Estimated by a model fitted to DFT

* Na (100) [Im-3m]/BaBr2 (001) [Pnma] interface: estimated r2SCAN+rVV10 (remark: this method failed a lab check: work of separation) ideal work of separation (W_sep) 0.34 J m-2
* Pm-3m TmTl(100) on P4/mbm RbAlF4(111): estimated r2SCAN+rVV10 (remark: this method failed a lab check: work of separation) ideal work of separation (W_sep) 1.06 J m-2
* In (101) [I4/mmm]/Ti3InN (110) [Pm-3m] interface: estimated r2SCAN+rVV10 ideal work of separation (W_sep) 2.8 J m-2
* PtCoO2 (0001) [R-3m]/CuBS2 (103) [I-42d] interface: estimated r2SCAN+rVV10 (remark: this method failed a lab check: work of separation) ideal work of separation (W_sep) 3.29 J m-2
* ScSi (001) [Cmcm]/AgCu2PS4 (010) [Pmn21] interface: estimated r2SCAN+rVV10 (remark: this method failed a lab check: work of separation) ideal work of separation (W_sep) 1.34 J m-2
* IrSi (011) [Pnma]/Zr3AlN (001) [Cmcm] interface: estimated r2SCAN+rVV10 ideal work of separation (W_sep) 3.74 J m-2
* Ir (111) [Fm-3m]/CoSn (10-10) [P6/mmm] interface: estimated r2SCAN+rVV10 ideal work of separation (W_sep) 3.93 J m-2
* Pd (100) [Fm-3m]/SrSn (001) [Cmcm] interface: estimated r2SCAN+rVV10 ideal work of separation (W_sep) 2.65 J m-2